ML-r2SCAN gives Sr8Sn2Rh3 (space group Pm-3, #200) a predicted band-gap energy of 0.00 eV.